Surrogate-model predictions (not first-principles results):

With ML-r²SCAN with HSE06 band edges, we obtain for a Mg-site vacancy in CaMgO2 (calcium magnesium oxide) in Cmcm, #63 (in the growth limit that most favours this defect) (remark: further charges may be stable) a formation energy at the VBM for charge state +2 of 2.52 eV.